Surrogate-model predictions

formula, symmetry, system, method, remark, result
α-quartz SiO2, -, F on O's site next to Sc on Si's site, estimated HSE06, shallow levels aren't counted, 0/-2 ionization level above the VBM 6.56 eV
o-HfO2, Pca21, F_O-Be_i complex, ML-HSE06, -, stabilization energy of the pair in F_O(+1) + Be_i(+2) → F_O–Be_i(+3) -0.36 eV
La2O3, -, "interstitial Pd atoms carrying total charge 0, hexagonal", ML-estimated r2SCAN, -, hopping barrier for long-range diffusion 0.7 eV
Al2O3, -, "substitutional Te on the O sublattice diffusing with a O vacancy with charge -2, corundum", ML-predicted r2SCAN, -, kinetic barrier to long-range diffusion 5.25 eV
diamond cubic Si, Fd-3m, interstitial Cu paired with one Cu atom in an interstitial position at nearest-neighbour distance, ML-predicted HSE06, shallow levels aren't counted, +1/0 thermodynamic level below the CBM 0.47 eV
4H-SiC, -, complex of the Te_Si substitutional defect and the Ga_Si substitutional defect at nearest-neighbour separation, estimated HSE06, -, binding energy (positive if they attract) (Ga_Si(-1) + Te_Si(0) → Ga_Si–Te_Si(-1)) 0.13 eV
β-Ga2O3, -, B substituting for Ga in the first coordination shell of Fe at a site normally held by Ga, ML-HSE06, -, binding energy (positive if they attract) (Fermi level at the host's own trapped hole's level) -0.01 eV
wurtzite AlN, -, complex of a Si_N substitution and W substituting for Al, ML-HSE06, shallow levels aren't counted, thermodynamic +5/+4 level above the valence band 0.17 eV
anatase TiO2, I41/amd, substitutional Sb on the Ti site adjacent to the Mo_Ti substitutional defect, ML-estimated HSE06, -, binding energy for all-neutral constituents 0 eV
HfZrO4, Pc, "Ca_Zr substitution next to Li in place of one Hf atom, an ordered alloy", ML-estimated HSE06, shallow levels aren't counted, thermodynamic 0/-1 level above the valence band 1.14 eV
β-Si3N4, -, In on the Si sublattice in the first coordination shell of S occupying one N site, ML-HSE06, shallow levels aren't counted, 0/-2 charge-state transition energy above the VBM 4.98 eV
wurtzite GaN, -, Fe_i defect as a nearest neighbour of substitutional C on the Ga site, surrogate HSE06, shallow levels aren't counted, transition level above valence band (+2/+1) 2.02 eV
cubic CdTe, -, O on Te's site next to P on Te's site, estimated HSE06, shallow levels aren't counted, +1/-1 level below the conduction band minimum 1.3 eV
quartz-type GeO2, -, Fe_Ge-Co_i complex, ML-predicted HSE06, shallow levels aren't counted, +2/+1 level below the conduction band minimum 4.24 eV
rutile SnO2, -, complex of a Cl_i interstitial and a Li interstitial, estimated HSE06, shallow levels aren't counted, transition level above valence band (+2/0) 2.83 eV
InP, -, "vacancy-assisted Te on P sites (with V_P), q = +4, zinc-blende", ML-predicted r2SCAN, -, migration energy 2.15 eV
monoclinic ZrO2, P21/c, Ti substituting for Zr next to Ta on the Zr sublattice, ML-predicted HSE06, shallow levels aren't counted, charge transition level (0/-1) below the conduction band minimum 0.46 eV
bixbyite In2O3, -, complex of Be substituting for In and a N_O substitution, estimated HSE06, -, binding energy (positive if they attract) (Be_In(-1) + N_O(+3) → Be_In–N_O(+2)) 2.83 eV
diamond, -, S on C's site next to interstitial Mn, surrogate HSE06, -, reaction energy gain for S_C(+2) + Mn_i(+2) → S_C–Mn_i(+4) -3.36 eV